ML-r²SCAN+rVV10 predicts that a-La$_2$O$_3$-Al$_2$O$_3$-Y$_2$O$_3$ (molar ratio 54:32:14) (remark: a learned potential made the glass) has a formation energy per atom of -3.6 eV atom⁻¹.

ML-DFT (r2SCAN) gives Ga5BO5 (R3) a r2SCAN electronic dielectric constant of 4.7.

ML-DFT (r2SCAN) gives Cs4Dy3BiSe2S6 (R-3m) a CBM effective mass of 0.5 m_e.

ML-DFT (r2SCAN) gives tetragonal Ti$_2$Ba (I4/mmm) a bulk resistivity at room temperature of 83 uOhm cm.